Learned estimates of DFT results for real and hypothetical materials:

cubic CuIn2Te4 [Fd-3m] by ML-r²SCAN => resistivity times mean free path 32.2 ×10⁻¹⁶ Ω m²
hexagonal Ca3NiGa3Zn2 [P-62m] by ML-r²SCAN => unscreened plasma energy of free electrons 4.42 eV
tetragonal ZnPtPd4 [P4/mmm] by ML-r²SCAN => reflectance (633 nm) 69.8 %
Sr5Al2I16 [Ccce] by ML-r²SCAN => hole density of states mass 3.29 m_e
YSrO3 [P63cm], at 300 K by ML-r2SCAN+U => median lifetime (heat carriers) 11.2 ps
bismuth triiodide (0001) [R-3] grown on zirconium triselenide (001) [P21/m] by ML-r2SCAN+rVV10 => interface dipole 0.03 eV
orthorhombic BaGd2Ti3O10 [Cmcm] by ML-r2SCAN shifted to the HSE06 gap => Abbe number 27.2
monoclinic LiMnInTe3 [Cm] by ML-r2SCAN+rVV10 and PBEsol+U => elastic constant (C66) 9.0 GPa
trigonal NaAcRuH6 [P3m1], at 300 K by ML-r²SCAN => frequency below which heat is carried (50%) 60.4 cm-1
Ca21Sc3Al4Zn8 [Immm] by ML-r²SCAN => net moment 0.004 μB/atom
LaCaAg [P21/c] by ML-GGA-PBEsol => density 5.17 g/cm³
trigonal Ag4Ru7Si6 [P3m1] by ML-r²SCAN => reflectance (450 nm) 46.3 %